Estimated by a model fitted to DFT

[ML-estimated r2SCAN+rVV10] HfO2(001) (P42/nmc)/GaP(100) (F-43m) stack: work of separation = 0.53 J/m²
[ML-estimated r2SCAN+rVV10] In(001) (I4/mmm)/MgWO4(010) (P2/c) stack (remark: this method failed a lab check: work of separation): work of separation = 0.32 J/m²
[ML-estimated r2SCAN+rVV10] SrSnO3(001) (Pnma)/CoCr2O4(110) (Fd-3m) stack: work of separation = 2.95 J/m²
[ML-estimated r2SCAN+rVV10] Zr2Si(101) (I4/mcm)/RbSmO2(10-14) (R-3m) stack (remark: this method failed a lab check: work of separation): work of separation = 1.33 J/m²
[ML-estimated r2SCAN+rVV10] ScAuSn(100) (F-43m)/RuS2(100) (Pa-3) stack: work of separation = 1.22 J/m²
[ML-estimated r2SCAN+rVV10] NdZn(110) (Pm-3m)/In4Te3(010) (Pnnm) stack (remark: this method failed a lab check: work of separation): work of separation = 1.07 J/m²
[ML-estimated r2SCAN+rVV10] P63/mmc Ru(10-10) on Im-3m V(100): work of separation = 5.69 J/m²
[ML-estimated r2SCAN+rVV10] Hf(10-10) (P63/mmc)/MnPd(110) (P4/mmm) stack: work of separation = 3.84 J/m²
[ML-estimated r2SCAN+rVV10] CoSi2(110) (Fm-3m)/ZnPtF6(01-12) (R-3) stack (remark: this method failed a lab check: work of separation): work of separation = 1.47 J/m²
[ML-estimated r2SCAN+rVV10] PtCoO2(01-12) (R-3m)/MgB7(010) (Imma) stack (remark: this method failed a lab check: work of separation): work of separation = 2.51 J/m²
[ML-estimated r2SCAN+rVV10] K2O(111) (Fm-3m)/KTbS2(0001) (R-3m) stack: work of separation = 0.7 J/m²
[ML-estimated r2SCAN+rVV10] NbGa3(112) (I4/mmm)/ZnO(10-10) (P63mc) stack (remark: this method failed a lab check: work of separation): work of separation = 1.57 J/m²
[ML-estimated r2SCAN+rVV10] Nb2Se3(10-1) (P21/m)/HfB12(100) (Fm-3m) stack: work of separation = 1.03 J/m²
[ML-estimated r2SCAN+rVV10] PbClF(001) (P4/nmm)/RbLuS2(0001) (R-3m) stack: work of separation = 0.21 J/m²
[ML-estimated r2SCAN+rVV10] VRh3(100) (Pm-3m)/Rh2P(110) (Fm-3m) stack: work of separation = 4.62 J/m²
[ML-estimated r2SCAN+rVV10] Co2Si(101) (Pnma)/Sb(0001) (R-3m) stack: work of separation = 2.05 J/m²
[ML-estimated r2SCAN+rVV10] WN(10-10) (P-6m2)/ZnGa2O4(110) (Fd-3m) stack (remark: this method failed a lab check: work of separation): work of separation = 1.25 J/m²
[ML-estimated r2SCAN+rVV10] AuSn4(001) (Ccce)/Si(111) (Fd-3m) stack (remark: this method failed a lab check: work of separation): work of separation = 2.01 J/m²
[ML-estimated r2SCAN+rVV10] Fm-3m Ca(110) on P212121 BaGeO3(001) (remark: this method failed a lab check: work of separation): work of separation = 1.02 J/m²
[ML-estimated r2SCAN+rVV10] Ti2N(111) (P42/mnm)/Pd(111) (Fm-3m) stack: work of separation = 4.83 J/m²
[ML-estimated r2SCAN+rVV10] LaMg3(100) (Fm-3m)/Co2Si(001) (Pnma) stack: work of separation = 3.15 J/m²
[ML-estimated r2SCAN+rVV10] MgAs4(100) (P41212)/CaSnO3(10-14) (R-3) stack: work of separation = 0.63 J/m²
[ML-estimated r2SCAN+rVV10] Zr3O(0001) (R-3c)/Li2O(111) (Fm-3m) stack (remark: this method failed a lab check: work of separation): work of separation = 1.36 J/m²
[ML-estimated r2SCAN+rVV10] Co2MnSi(211) (Fm-3m)/NbIr3(100) (Pm-3m) stack: work of separation = 4.99 J/m²